Estimated by a model fitted to DFT

Crystal, Method, Remark, Result
Im-3m Ta(110) on I4/mmm NbPd3(101), surrogate r²SCAN+rVV10, -, work of separation per unit area 4.45 J/m²
Pb (001) coating on 4H-structured SiC (10−10), surrogate r²SCAN+rVV10, this method failed its lab check, interface separation energy 1.71 J/m²
Fd-3m SrPd2(111) on Pm-3m HfIr3(111), surrogate r²SCAN+rVV10, -, work of separation per unit area 3.13 J/m²
orthorhombic LaYO3 (110) with a cubic LaPd3 (111) overlayer, surrogate r²SCAN+rVV10, this method failed a lab check: work of separation, work of separation per unit area 1.72 J/m²
monoclinic In2Ge2O7 (110) with a cubic SrCl2 (111) overlayer, surrogate r²SCAN+rVV10, -, work of separation per unit area 0.51 J/m²
tetragonal Zr3Te (101) with a hexagonal Hf3Al3C5 (0001) overlayer, surrogate r²SCAN+rVV10, -, work of separation per unit area 2.57 J/m²
cubic CoSi2 (111) with a monoclinic TaSb2 (001) overlayer, surrogate r²SCAN+rVV10, -, work of separation per unit area 2.84 J/m²
cubic RuAl (110) with a trigonal Sb2Te (0001) overlayer, surrogate r²SCAN+rVV10, -, work of separation per unit area 1.77 J/m²
Pm-3m YB6(110) on Pnma SnS(100), surrogate r²SCAN+rVV10, this method failed a lab check: work of separation, work of separation per unit area 0.86 J/m²
tetragonal AgInSe2 (101) with a CsCl-type NdCd (110) overlayer, surrogate r²SCAN+rVV10, this method failed a lab check: work of separation, work of separation per unit area 1.62 J/m²
β-ThCl4 (001) with a cubic GaSb (100) overlayer, surrogate r²SCAN+rVV10, -, work of separation per unit area 0.43 J/m²
Na (110) coating on LaInO3 (010), surrogate r²SCAN+rVV10, this method failed a lab check: a work of adhesion's change between two substrates, interface separation energy 2.48 J/m²